Estimated by a model fitted to DFT

{"compound": "m-HfO2", "system": "Ni_Hf-P_Hf complex", "method": "estimated HSE06", "stabilization energy of the pair in Ni_Hf(-2) + P_Hf(+1) → Ni_Hf–P_Hf(-1) [eV]": 0.96}